# Values estimated by a neural network for known or invented materials

## La$_{12}$Co$_{2}$AgSn$_{4}$IrS$_{30}$ in P-1
ML-r2SCANh results
formation energy from the elements: -1.72 eV/atom

## Cd$_{6}$SnTe$_{8}$ in Imm2
ML-r2SCAN+rVV10 results
formation energy from the elements: -0.41 eV/atom